# Approximate values from a learned model for possibly hypothetical materials (not first-principles results)

[ML-DFT-r2SCAN] monoclinic NiGeSb₂ (space group P2₁/c, #14), neutral nickel monovacancy, under nickel-rich conditions: defect formation energy = 1.33 eV
[ML-r²SCAN+rVV10] NbRu(101) [P4/mmm]/GST(0001) [P3̄m1] stack (remark: this method failed a lab check): work of separation = 1.85 J/m²
[ML-r²SCAN with HSE06's shift] amorphous Hf₀.₇₄Sc₀.₂₆O₁.₀₅₅N₀.₅₄₃ (remark: a learned potential made the glass; this method failed a lab check): estimated Tauc gap = 3.54 eV
[ML-DFT-r2SCAN] ZrIr₂ deposited on indium phosphide (100): interface energy = 0.40 J/m²
[ML-DFT-r2SCAN] monoclinic Sr₇Fe₃Co₇Sn₉ (space group P2/m, #10): energy of formation = -0.25 eV/atom
[ML-vdW-DF-cx] Ge3TePdAuS5 (space group R3m): estimated band gap = 0.00 eV
[ML-r²SCAN with HSE06 band edges] NaMg2AlSe4 (space group I-42m), N on Se's site (remark: further charges may be stable): transition level above valence band (0/-1) = 1.03 eV
[ML-DFT-HSE06] DyNiSb (space group P63/mmc) (remark: 4f levels left out): estimated band gap = 0.00 eV
[ML-DFT-r2SCAN] Sb₃W/a-SiO₂ (remark: a learned potential made the glass; this method failed a lab check): effective work function = 4.45 eV
[ML-r²SCAN with hybrid band edges] a-Al₂O₅/indium phosphide interface (remark: a learned potential made the glass; this method failed a lab check): electron barrier = 3.36 eV
[ML-vdW-DF3-opt2] MnSi2 (space group I4/mmm), (103) surface: surface energy = 1.73 J/m2
[ML-DFT-r2SCAN] cubic Sr₂HgSn (space group Fm3̄m, #225): bulk modulus = 33.6 GPa
[an ML model of a learned potential] amorphous 61.3Sc₂O₃·38.7SiO₂: density = 3.51 g/cm³
[ML-r²SCAN and r²SCAN+rVV10] tetragonal MgGaInSe₄ (space group I4̄, #82): static permittivity = 8.8
[ML-DFT-r2SCAN] triclinic Rb₄TiO₄ (space group P1̄, #2): estimated band gap = 3.44 eV
[an ML model of a dielectric-dependent hybrid + SOC] strontium hafnate/La₀.₅Bi₀.₅LuO₃ heterostructure on PbSnO₃(001) (remark: this method failed a lab check): hole barrier from the first layer into the second = -1.36 eV
[ML-r²SCAN+rVV10] rhombohedral Th₁₂AgBi₄Au₃ (space group R3̄m, #166): energy of formation = -0.49 eV/atom
[an ML model of the study of a defect (r²SCAN+rVV10, against HSE06's band edges, with one trapped carrier's self-interaction removed)] W2NCl9 (space group P21/c), interstitial H (remark: further charges may be stable): defect's formation energy in mid-gap, under the growth that favours it = -0.01 eV
[ML-r²SCAN+rVV10] FeAl₃Si₂(001) [Pbcn]/GeV₂O₆(100) [C2/c] stack (remark: this method failed a lab check): work of separation = 2.69 J/m²
[an ML model of a dielectric-dependent hybrid + SOC] β-(Al₀.₃₇₅Ga₀.₆₂₅)₂O₃/β-(Al₀.₆₂₅Ga₀.₃₇₅)₂O₃ heterostructure on β-Ga₂O₃(001) (remark: this method failed a lab check): hole barrier from the first layer into the second = 0.14 eV
[ML-r²SCAN+rVV10 with HSE06 band edges] lanthanum copper oxyselenide (100) [P4/nmm]/copper germanium sulfide (010) [Cc] junction: valence offset (film less substrate) = -0.02 eV
[ML-DFT-HSE06] Na2ZnBr4 (space group P21): electronic permittivity = 2.87
[ML-r²SCAN+rVV10] Immm Li2PdO2(001) on F-43m HfPdSn(110) (remark: this method failed a lab check): work of separation = 1.94 J/m²
[ML-r²SCAN+rVV10] cubic Ho₃Er₅Bi₆ (space group Fm3̄m, #225): energy of formation = -0.86 eV/atom